Rough figures, taken from calculations and perturbed at random

Task: estimate the approximate HSE06 result for a complex of Nb at a site normally held by Hf and the N_i defect at nearest-neighbour separation in monoclinic HfO2 (space group P21/c) (remark: Nb_Hf–N_i can rearrange into a lower defect; N_i(-3) can rearrange into a lower defect; the host may rearrange around N_i(-3); N_i can rearrange into a lower defect).
Answer: equilibrium binding energy at the conduction band's bottom -0.33 eV

Task: estimate the approximate HSE06 result for Ga on Al's site next to Hf on Al's site in α-Al2O3.
Answer: binding energy (positive if they attract) (Ga_Al(0) + Hf_Al(-1) → Ga_Al–Hf_Al(-1)) 1.99 eV

Task: estimate the approximate r2SCAN result for P(i) in the +5 charge state in β-Ga2O3 (remark: In r2SCAN a form with the displaced host atom further from the guest, or the host further rearranged, lies up to 0.2 eV below the lowest compact form).
Answer: migration energy (along [0 1 0]) 2.22 eV